Estimates only: a machine-learned model predicted what each named method would give, and no value below is a calculation or measurement. Some random noise has been added.

The ML-predicted r2SCAN functional places the relaxed separation work (lower of the values for leaving the impurity on the film or on the substrate) for Sn(100) on rock salt-type BaO(001) with 2.2 C atoms per square nanometre trapped beneath the film (remark: not checked against measurements) at 0.7 J/m2.
Based on ML-predicted r2SCAN+rVV10, the impurity-modified work of separation for a film of Ag(111) on Si-ended A15-type V3Si(111) with an amount of C equivalent to 0.81 ML at the interface (remark: this method has passed no lab check, and failed one on pairs that react) is estimated at about 1.4 J/m2.
This section concerns TiN(001)/rock salt-type NaCl(001) with H at an areal density of 6.5 nm^-2 between film and substrate (remark: not checked against measurements), whose relaxed work of separation (impurity left on the energetically preferred surface) in ML-predicted r2SCAN is 0.0 J/m².
We consider the V(110)/Zr-ended Zr2SnC(0001) (211 MAX structure) interface after the addition of 9.2 atoms of Cl per square nanometre (remark: not checked against measurements), for which the ML-predicted r2SCAN impurity-modified work of separation is about 0.3 J/m2.
ML-predicted r2SCAN+rVV10 work of separation (relaxed, with the impurity staying on whichever surface gives the lower energy) for the Ta(110)/TiN(001) (rock salt structure) interface with a sheet density of 1.1e15 F atoms per cm² (remark: this method has passed no lab check, and failed one on pairs that react): 1.1 J/m².
Next is an interface holding 2.9 atoms/nm² of S between Co(0001) and wolframite-type MgWO4(010) (remark: not checked against measurements), where ML-predicted r2SCAN puts the work of separation (relaxed, with the impurity staying on whichever surface gives the lower energy) at 0.1 J/m2.
ML-predicted r2SCAN | the Cr(110)/LaOBr(001) (matlockite structure) junction incorporating an amount of Mg equivalent to 0.44 ML (remark: not checked against measurements) | relaxed interfacial work of separation | 0.1 J/m²
If ML-predicted r2SCAN is used for an interface holding 10.1 atoms/nm² of B between Ir(111) and CeO2(111) (fluorite structure) (remark: not checked against measurements), the resulting separation energy per unit area (after relaxation, impurity kept on the side that minimizes the energy) is about 2.9 J/m2.
The value we adopt for the ML-predicted r2SCAN relaxed separation work (lower of the values for leaving the impurity on the film or on the substrate) of Li(110) on TaN-ended ε-Fe2N-type Ta2N(-12-11) with H at a dose of 1.4e15 cm^-2 where the two meet (remark: not checked against measurements) is 1.84 J/m².
Using ML-predicted r2SCAN+rVV10, we find that the work of separation for the interface between Ru(0001) and BiOCl(001) (matlockite structure) containing 3.3e14 atoms/cm² of H (remark: this method failed a lab check: a work of adhesion's change between two substrates) is about 0.4 J/m².
For reference, the ML-predicted r2SCAN relaxed work of separation (impurity left on the energetically preferred surface) for the Sb(0001)/Ta-ended Ta2N(0001) (ε-Fe2N structure) stack with Mn at 1.00 monolayer coverage between the layers (remark: not checked against measurements) is 2.7 J/m2.
What does ML-predicted r2SCAN+rVV10 give for the relaxed work of separation of Sn(100) deposited over an amount of H equivalent to 0.62 ML on rock salt-type LiF(001) (remark: this method failed a lab check: a work of adhesion's change between two substrates)? 0.32 J/m².
The table lists the ML-predicted r2SCAN+rVV10 relaxed separation energy per unit area for the Ir(111)/GaN(10-10) (wurtzite structure) stack with an amount of Mn equivalent to 0.88 ML between the layers (remark: this method failed its lab check) as 3.3 J/m².
ML-predicted r2SCAN puts the work of separation after relaxation for the interface between Nb(110) and HfN(110) (rock salt structure) containing 13.9 atoms/nm² of Cr (remark: not checked against measurements) at about 4.5 J/m².
